# Values estimated by a neural network for real and hypothetical materials (not first-principles results)

Compound & Space group & Theory & Unscreened free-electron (Drude) plasma energy [eV] \\
\hline
MgAg2Au & I4/mmm & ML-DFT-r2SCAN & 8.23 \\
SiAg₂GeAu₆ & C2, monoclinic & ML-DFT-r2SCAN & 4.70 \\
Mo4CoRu & Cmmm & ML-DFT-r2SCAN & 4.76 \\
Ba₉Mn₂Rh & Immm, orthorhombic & ML-DFT-r2SCAN & 1.41 \\